{"formula": "AlPSe3 bilayer", "xc": "ML-r2SCAN+rVV10", "remark": "this method failed a lab check", "W_sep [J m-2]": 0.251}
{"formula": "orthorhombic Pd3Ga3In2", "sg": "Pmmm", "xc": "ML-r²SCAN", "formation enthalpy [eV atom⁻¹]": -0.40}
{"formula": "In(101)/1L GeS junction", "xc": "ML-r2SCAN+rVV10", "unrelaxed separation energy per unit area [J m-2]": 0.49}
{"formula": "Sr0.5Pb0.5Zr0.75Sn0.25O3/PbSnO3 on BiAlO3(001)", "xc": "an ML model of a dielectric-dependent hybrid + spin-orbit coupling", "remark": "this method failed a lab check", "ΔEc (second layer relative to the first layer) [eV]": -1.18}
{"formula": "Ir(111)/Mo2N(100) interface", "xc": "ML-r2SCAN+rVV10", "remark": "this method failed a lab check", "ideal work of separation [J m-2]": 4.37}
{"formula": "Sn(100)/AlF3(11−20) interface", "xc": "ML-r2SCAN+rVV10 with HSE06 band edges", "electron barrier height [eV]": 1.35}
{"formula": "ZrO2–crystalline Zn3Ru interface", "xc": "ML-r²SCAN", "remark": "a learned potential made the glass", "unrelaxed interfacial separation energy per unit area [J m-2]": 1.22}
{"formula": "a-Zn0.5Ga0.27Mg0.23O1.14", "xc": "ML-r2SCAN+rVV10", "remark": "a learned potential made the glass", "dens. [g cm⁻³]": 4.85}
{"formula": "SrCaSn", "sg": "Pnma", "case": "Nd on Sr's site", "xc": "ML-r2SCAN with HSE06 band edges", "remark": "further charges may be stable; 4f levels left out", "donor level (0/+) above Ev [eV]": 0.68}
{"formula": "GeSeTe", "sg": "P21/c", "case": "V on Ge's site", "xc": "ML-r2SCAN+rVV10 with HSE06 band edges", "remark": "further charges may be stable", "donor level (0/+) above Ev [eV]": 0.21}
{"formula": "a-Si0.64Y0.3Al0.06O1.82", "xc": "ML-r²SCAN", "remark": "a learned potential made the glass", "ΔEf [eV atom⁻¹]": -3.19}
{"formula": "triclinic HfS3", "sg": "P1", "case": "V_S⁰, S-rich conditions", "xc": "ML-HSE06+D3", "formation energy [eV]": 0.61}